Estimates, from a fitted model

For each compound: ML-estimated melting point [K]; ML-estimated modulus of elasticity [GPa]; ML-estimated formation energy [eV/atom]; ML-estimated Debye temperature [K]; ML-estimated bulk modulus K [GPa]
lutetium sesquiselenide: 2003 74 -2.02 220 55
Li₂KSb: 1066 37.3 -0.64 270 21.3
Pt₂Ru₃: 2098 389 0.00 410 293
AgSb₃F₁₆: 498 23.8 -2.21 200 19.1
BaFBiS2: 1230 60 -1.91 210 45.6
AgZrKS₃: 1252 54 -1.37 230 40.1
orthorhombic CoAg₂Cl₄ (Pnma): 661 22.0 -0.82 160 29.5
Mg2Ag: 865 62 -0.14 290 51
Lu3Ge2F17: 968 78 -3.55 310 61
Cd₃TbK₆F₁₅: 1160 45.7 -3.02 290 42.7
orthorhombic TlBaCl₃ (Cmcm): 822 26.3 -2.16 150 23.3
Ta₅Ge₃: 2445 264 -0.40 350 209
Sb₀.₀₄Ge₀.₉₆: 863 100 0.02 330 67
ZrCe: 1307 49.0 -0.08 170 44.4